Surrogate-model predictions

With surrogate r²SCAN+rVV10, we obtain for F-43m AlAs(110) on R-3m Ba3As2O8(01-12) a work of separation of 1.4 J/m^2. With surrogate r²SCAN+rVV10, we obtain for I4/mcm Ta2Ni(110) on Pm-3m CoAl(110) a work of separation of 4.7 J/m^2. With surrogate r²SCAN+rVV10, we obtain for Co$_{2}$AlSi$_{2}$(01$\bar{1}$1) on top of magnesium silicide (111) (remark: this method failed a lab check: work of separation) a work of separation of 1.3 J/m^2. Calculations on rhombohedral gallium oxide (01$\bar{1}$2) on top of neodymium orthoborate (100) with surrogate r²SCAN+rVV10 yield a work of separation of 1.5 J/m^2. Calculations on Nb$_{2}$B$_{3}$(010) on top of tantalum monoboride (010) with surrogate r²SCAN+rVV10 yield a work of separation of 7.5 J/m^2. Calculations on P213 PtAl(110) on P63/mmc Ti(0001) with surrogate r²SCAN+rVV10 yield a work of separation of 4.5 J/m^2. With surrogate r²SCAN+rVV10, we obtain for R-3 SbI3(0001) on P-3m1 CaCd2P2(0001) a work of separation of 0.4 J/m^2. Calculations on Ca$_{3}$Ti$_{2}$O$_{7}$(110) on top of sodium bismuthate (0001) with surrogate r²SCAN+rVV10 yield a work of separation of 0.7 J/m^2. Calculations on dinickel silicide (101) on top of palladium(110) with surrogate r²SCAN+rVV10 yield a work of separation of 4.2 J/m^2. With surrogate r²SCAN+rVV10, we obtain for TmMg(110) on top of LaMg$_{3}$(110) a work of separation of 2 J/m^2. Calculations on Fd-3m LaNi2(110) on Fm-3m Rb2PtCl6(110) with surrogate r²SCAN+rVV10 (remark: this method failed a lab check: work of separation) yield a work of separation of 2.7 J/m^2. Calculations on Pt$_{3}$Sn(111) in contact with tungsten dioxide (111) with surrogate r²SCAN+rVV10 (remark: this method has passed no lab check, and failed one on pairs that react) yield a work of separation of 1.8 J/m^2. Calculations on Zr$_{5}$Ge$_{3}$(10$\bar{1}$0) on top of HgCdTe$_{2}$(100) [zincblende (110)] with surrogate r²SCAN+rVV10 (remark: this method failed a lab check: work of separation) yield a work of separation of 2.3 J/m^2. Calculations on barium metasilicate (001) on top of calcium sulfide (100) with surrogate r²SCAN+rVV10 yield a work of separation of 0.6 J/m^2. With surrogate r²SCAN+rVV10, we obtain for HfSiS(001) on top of HoTl(100) a work of separation of 1.7 J/m^2. Calculations on P63/mmc Ti2InN(10-10) on R-3m Y2C(0001) with surrogate r²SCAN+rVV10 yield a work of separation of 1.5 J/m^2. With surrogate r²SCAN+rVV10, we obtain for silver chloride (100) on top of arsenic telluride (100) a work of separation of 0.4 J/m^2. With surrogate r²SCAN+rVV10, we obtain for copper(001) in contact with sodium oxide (111) (remark: this method failed a lab check: a work of adhesion's change between two substrates) a work of separation of 0.6 J/m^2. Calculations on dititanium nitride (110) on top of PmPo(100) with surrogate r²SCAN+rVV10 yield a work of separation of 2.1 J/m^2. Calculations on silver sulfate (011) on top of lanthanum lutetium oxide (100) with surrogate r²SCAN+rVV10 yield a work of separation of 1.5 J/m^2. With surrogate r²SCAN+rVV10, we obtain for tristrontium silicate (100) on top of ZnO$_{2}$H$_{2}$(001) a work of separation of 1 J/m^2. With surrogate r²SCAN+rVV10, we obtain for monoclinic molybdenum dioxide (10$\bar{1}$) on top of NbPd$_{3}$(101) a work of separation of 3.1 J/m^2. Calculations on YGa$_{2}$(11$\bar{2}$0) on top of thorium tetrachloride (100) with surrogate r²SCAN+rVV10 (remark: this method failed a lab check: work of separation) yield a work of separation of 0.4 J/m^2. With surrogate r²SCAN+rVV10, we obtain for indium(001) on top of LiZn(110) a work of separation of 1.5 J/m^2. With surrogate r²SCAN+rVV10, we obtain for Pt$_{3}$Si(11$\bar{1}$) on top of platinum diselenide (0001) a work of separation of 1.3 J/m^2. Calculations on LaCd(111) on top of tetragonal germanium dioxide (100) with surrogate r²SCAN+rVV10 (remark: this method failed a lab check: work of separation) yield a work of separation of 2.2 J/m^2. With surrogate r²SCAN+rVV10, we obtain for Fm-3m BaF2(111) on C2/c CaGa4O7(20-1) a work of separation of 0.9 J/m^2. With surrogate r²SCAN+rVV10, we obtain for trivanadium silicide (100) on top of Cu$_{2}$MgSiSe$_{4}$(010) (remark: this method failed a lab check: work of separation) a work of separation of 2 J/m^2. With surrogate r²SCAN+rVV10, we obtain for ScAuSn(100) on top of CuNbO$_{3}$(110) a work of separation of 1.5 J/m^2. Calculations on TbZn(100) on top of CoGa(110) with surrogate r²SCAN+rVV10 yield a work of separation of 3.1 J/m^2. With surrogate r²SCAN+rVV10, we obtain for Ti$_{3}$B$_{4}$(001) on top of barium zinc oxysulfide (110) (remark: this method failed a lab check: work of separation) a work of separation of 2.8 J/m^2. Calculations on Pnma TiB(001) on Fd-3m CoCr2O4(100) with surrogate r²SCAN+rVV10 (remark: this method failed a lab check: work of separation) yield a work of separation of 4.9 J/m^2.